Estimates for ideal, clean interfaces

Calculations on orthorhombic chromium monoboride (021)/fcc cobalt(100) with estimated r2SCAN+rVV10 yield an ideal work of separation (W_sep) of 6.3 J m-2. With estimated r2SCAN+rVV10, we obtain for hexagonal hafnium diboride (11-20)/tetragonal Ba2OTe(001) (remark: this method failed a lab check: work of separation) an ideal work of separation (W_sep) of 1 J m-2. With estimated r2SCAN+rVV10, we obtain for cubic HoTl(111)/hexagonal iron monostannide (0001) an ideal work of separation (W_sep) of 2.9 J m-2. With estimated r2SCAN+rVV10, we obtain for α-Ti3SiC2(0001)/orthorhombic Ru2Si(001) an ideal work of separation (W_sep) of 5 J m-2.